Output of a DFT surrogate for materials that may not exist (not calculations):

Calculations on SrV5Fe4O19 (Pnma, orthorhombic) with ML-r²SCAN+U yield a compression modulus of 87 GPa.
Calculations on LiBaN (P4/nmm) with ML-r²SCAN+rVV10 yield a compression modulus of 43.2 GPa.
With ML-DFT-PBEsol, we obtain for AlTi4Si2C8 (Cc) a compression modulus of 226 GPa.
With ML-r²SCAN+U, we obtain for Ag2Co3(P2O7)2 (P-1, triclinic) a compression modulus of 98 GPa.